Wherever a method is named below, the value is a machine-learned estimate of what it would give, not a calculation or measurement. Some random noise has been added.

The ML-HSE06 result for the defect-pair binding energy of a vacant Hf site next to Cr at a site normally held by Zr in HfZrO4 (Pc) (remark: all defects neutral) is 2.4 eV.
The ML-r2SCAN result for the energy of segregation (dopant at the optimal interface site minus dopant in the semiconductor) of the Gd/SiGe(001) heterointerface hosting an interstitial Zn atom (remark: an idealized interface) is -2.1 eV.
The ML-r2SCAN number for the relaxed separation energy per unit area of the Cu(111)/TaSi2(0001) (C40 structure) stack with 12.7 atoms of N per square nanometre between the layers (remark: not checked against measurements) is 1.19 J/m².
For Pt at an interstitial site at the interface that Ge(001) forms with TiB2 (remark: an idealized interface), ML-r2SCAN gives the interface segregation energy (referenced to the dopant inside the semiconductor, negative if the best interface site attracts it) as about -3.2 eV.
We consider one Nb atom in an interstitial position in the interfacial region of V3Ir/Si(001) (remark: an idealized interface), for which the ML-r2SCAN segregation energy (minimum dopant energy over interface sites minus its energy within the semiconductor) is about -3.14 eV.
Based on ML-HSE06, the pairwise binding energy for the nearest-neighbour configuration of a single Zn interstitial and Sb on the O sublattice in SnO2 (P42/mnm) (remark: all defects neutral) is estimated at -0.2 eV.
